# Neural-network predictions for real and hypothetical materials (not first-principles results)

When a substitutional nitrogen impurity at the tellurium site (N_Te) in InSiTe (space group R-3m, no. 166) is calculated with ML-r2SCAN+rVV10 with HSE06 band edges (remark: further charges may be stable), the (1-/0) CTL below the CBM is 0.89 eV.